However they are worded, all statements below give machine-learned estimates of the named method's results, not calculations or measurements. Some random noise has been added.

Within the ML-HSE06 approximation, the pair binding energy for the 1NN complex of one vanadium atom in an interstitial position with an interstitial Cr atom in polar orthorhombic HfO2 (remark: all defects neutral) takes the value 1.2 eV.
Applied to an extra F atom between lattice sites at the Si(001) face beneath a layer of amorphous Si0.9Ge0.1O2 (remark: an idealized interface; a learned potential made the glass), ML-r2SCAN gives the segregation energy per dopant atom as about -3.5 eV.
The ML-HSE06 data give the defect-pair binding energy (all species neutral, positive for attraction) for a pair of adjacent defects in silicon comprising the S_Si substitutional defect and a single Pd interstitial as 0.85 eV.
For the segregation energy of a single As atom replacing Si at the junction of VGe2 and Si(111) (remark: an idealized interface), ML-r2SCAN yields -0.9 eV.
